Machine-learning estimates, not calculations

{"formula": "cubic Y2O3", "sg": "Ia-3", "case": "Sc_Y substitution paired with an O_i interstitial", "xc": "surrogate HSE06", "energy released by the reaction Sc_Y(0) + O_i(+1) → Sc_Y–O_i(+1) [eV]": 0.31}
{"formula": "HfZrO4", "sg": "Pc", "case": "Ge on Hf's site next to Ge on Hf's site, an ordered alloy", "xc": "surrogate HSE06", "remark": "shallow levels aren't counted", "ε(+1/0) measured down from the conduction band edge [eV]": 4.83}
{"formula": "ZnTe", "sg": "F-43m", "case": "Mo interstitial in charge state +2, zinc-blende", "xc": "ML-predicted r2SCAN", "migration barrier [eV]": 0.99}
{"formula": "zinc-blende GaSb", "sg": "F-43m", "case": "one As atom in place of a host Sb atom and Mg at a site normally held by Ga side by side", "xc": "ML-HSE06", "binding energy (positive if they attract) (between neutral defects) [eV]": 0.3}
{"formula": "AlN", "case": "defect pair of a tin dopant on an aluminum site and a vanadium interstitial", "xc": "ML-estimated DFT-HSE06", "pairing energy for Sn(Al)^× + vanadium(i)^× → (Sn(Al)-vanadium(i))^× (positive means attraction) [eV]": 1.64}
{"formula": "bulk 2H-MoS2", "case": "C_Mo-F_i complex", "xc": "estimated HSE06", "remark": "shallow levels aren't counted", "transition level above valence band (0/-1) [eV]": 0.13}
{"formula": "monoclinic HfO2", "case": "1NN complex of a single La atom replacing Hf with an extra Mn atom between lattice sites", "xc": "ML-predicted HSE06", "remark": "shallow levels aren't counted", "E(+4/+3) − E_VBM [eV]": 0.61}
{"formula": "fluorite CeO2", "case": "Ga on the Ce sublattice next to Hf occupying one Ce site", "xc": "ML-HSE06", "reaction energy gain for Ga_Ce(-1) + Hf_Ce(0) → Ga_Ce–Hf_Ce(-1) [eV]": 0.28}